a Ni/InGaP$_{2}$(110) Schottky junction was studied in ML-r2SCAN, where its interface energy equals -0.1 J/m².

Within ML-r2SCAN, a NbCrN/AlN(000-1) Schottky junction is found to have an interface energy of 0.9 J/m².

Within ML-r2SCAN, ZrAl3 on AlSb(110) is found to have an interface energy of 1.2 J/m².

a Ti$_{3}$Ga/AlGaN$_{2}$(10-10) Schottky junction was studied in ML-r2SCAN, where its interface energy equals -0.8 J/m².

a PdBi$_{2}$/CdS(0001) Schottky junction was studied in ML-r2SCAN, where its interface energy equals 0.4 J/m².

Ni2Si on c-BN(001) was studied in ML-r2SCAN, where its interface energy equals 4.2 J/m².

a CaAu$_{5}$/AlGaSb$_{2}$(001) Schottky junction was studied in ML-r2SCAN, where its interface energy equals 0.0 J/m².

a TiCu$_{2}$Al/ZnO(000-1) Schottky junction was studied in ML-r2SCAN, where its interface energy equals -1.9 J/m².

a PdSi/O-terminated diamond(001) Schottky junction was studied in ML-r2SCAN, where its interface energy equals -1.9 J/m².

Within ML-r2SCAN, a FeSn/CdTe(001) Schottky junction is found to have an interface energy of 1.2 J/m².

a Pd$_{3}$Sn/InAlAs$_{2}$(001) Schottky junction was studied in ML-r2SCAN, where its interface energy equals 0.6 J/m².

a Hf$_{2}$Ga/AlN(000-1) Schottky junction was studied in ML-r2SCAN, where its interface energy equals 1.5 J/m².

a ZrAl$_{3}$/AlN(0001) Schottky junction was studied in ML-r2SCAN, where its interface energy equals 2.0 J/m².

Within ML-r2SCAN, an AuAl$_{2}$/ZnTe(001) Schottky junction is found to have an interface energy of 0.9 J/m².

Within ML-r2SCAN, a VAu$_{2}$/ZnO(0001) Schottky junction is found to have an interface energy of 0.0 J/m².

Within ML-r2SCAN, La5Si3 on c-BN(001) is found to have an interface energy of 3.0 J/m².